SrSi on Ge(111)
functional: ML-r2SCAN
interface energy: -0.1 J/m²

cubic MgCd2Te9 (111) (Pm-3m)
functional: ML-r2SCAN
surface energy: 0.2 J/m2

amorphous Zr45N13H42 at 2.895 g/cm³
functional: ML-r²SCAN+rVV10
remark: a learned potential made the glass
formation energy: -0.5 eV/atom

monoclinic AlMo5O9 (P2/c)
functional: ML-r²SCAN+U and HSE06
static dielectric constant: 11

aluminum lead boron oxide glass (Al0.44Pb0.29B0.27O1.355)
functional: ML-r²SCAN+rVV10
remark: a learned potential made the glass
density: 4.9 g/cm³

monoclinic Ag2ZnGeS4 (Pc), neutral vacancy on the S sublattice (V_S), S-rich chemical potentials
functional: ML-r2SCAN
formation energy: 1.9 eV

cubic Mn (I-43m), dilute limit of In doping
functional: ML-r2SCAN
heat of solution from its element: -0.2 eV

triclinic C20H14N2O8 (P-1)
functional: ML-HSE06
predicted band gap: 3.1 eV

triclinic C24H32AgPa4O6 (011) (P-1), from the bulk band edges
functional: ML-r²SCAN+rVV10
ionization potential: 4.8 eV

MoMgSeO6 bilayer
functional: ML-r²SCAN+rVV10
remark: this method failed a lab check
work of separation: 0.46 J/m²

CdSe (10-10) contacted by RhSb
functional: ML-r2SCAN
interface energy: 0.9 J/m²

rhombohedral Lu2NbAl3 (10-14) (R-3m)
functional: ML-r2SCAN
surface energy: 1.7 J/m2

orthorhombic Mg2CaP4 (Fdd2), Ca–Mg antisite pair, charge: 0
functional: ML-r²SCAN+rVV10
energy to exchange two nearby atoms: 1.0 eV

boron zinc titanium oxide glass (B0.49Zn0.42Ti0.09O1.335)
functional: ML-r²SCAN with HSE06's shift
remark: a learned potential made the glass; this method failed a lab check
predicted Tauc gap: 4.3 eV

C13H14N2O3 (P-1), (010) surface
functional: ML-r²SCAN+rVV10
surface energy: 0.1 J/m2

SmSI (0001) [R-3m]/NaBr (110) [Fm-3m] heterointerface
functional: ML-r²SCAN+rVV10 with HSE06 band edges
remark: 4f levels left out
valence offset (film less substrate): 0.3 eV

amorphous B33Hf28Zr25Ge14 oxide
functional: ML-r²SCAN+rVV10
remark: a learned potential made the glass
formation energy: -3.1 eV/atom

Pa-3 PdAs2(110) on Ia-3 Dy2O3(110)
functional: ML-r²SCAN+rVV10 with HSE06 band edges
remark: this method failed a lab check; 4f levels left out
electron barrier: 2.3 eV

amorphous Hf60Si28Al9Zr3 oxide
functional: ML-r²SCAN+rVV10
remark: a learned potential made the glass
formation energy: -3.4 eV/atom

orthorhombic Cs2O3 (Cmc2_1)
functional: ML-r2SCAN
predicted band gap: 0.7 eV

orthorhombic SnGe2S3 (Pmn2_1), temperature: 300
functional: ML-r2SCAN
mean lattice thermal conductivity with one isotope of each element at 300 K by the Boltzmann equation in r2SCAN: 2.5 W/(m K)

monoclinic Ce2IrP3 (100) (P2_1/c)
functional: ML-r²SCAN+rVV10
work function: 3.7 eV

SrZrO3/CaSn0.5Hf0.5O3 heterojunction, (001) orientation, at the in-plane lattice constant of KTaO3
functional: an ML model of a dielectric-dependent hybrid+SOC
remark: this method failed a lab check
hole barrier from the first layer into the second: 0.2 eV

tetragonal Ti2CoRh (104) (P4/mmm)
functional: ML-r2SCAN
surface energy: 2.1 J/m2

orthorhombic Sc3RhIr2Ga2Sn (Amm2)
functional: ML-r2SCAN
formation energy: -0.9 eV/atom

lanthanum silicon magnesium oxide glass (La0.69Si0.25Mg0.06O1.595)
functional: ML-r2SCAN
remark: a learned potential made the glass
formation energy: -3.5 eV/atom

InGaAs2 (001) contacted by Sn
functional: ML-r2SCAN
interface energy: 0.3 J/m²

bilayer CaBr2
functional: ML-r²SCAN+rVV10
remark: this method failed a lab check
work of separation: 0.17 J/m²

Al0.9375In0.0625P/Sn0.03125Ge0.96875 heterojunction, (001) orientation, at the in-plane lattice constant of Al0.0625Ga0.9375P
functional: ML-HSE06+SOC
remark: this method failed a lab check
hole barrier from the first layer into the second: -1.9 eV

ML α-In2Se3 (octahedral In down)/Ti2CCl2
functional: ML-r²SCAN+rVV10 with HSE06 band edges
remark: this method failed a lab check
electron barrier: -0.1 eV

Al0.9375Ga0.0625As0.375Sb0.625/AlSb on In0.9375Ga0.0625As(110)
functional: ML-HSE06+SOC
remark: this method failed a lab check
electron barrier from the first layer into the second: 0.0 eV

tetragonal ordered SrPt2In0.5Ga1.5 (P-4m2)
functional: ML-r2SCAN
plasma frequency: 4.6 eV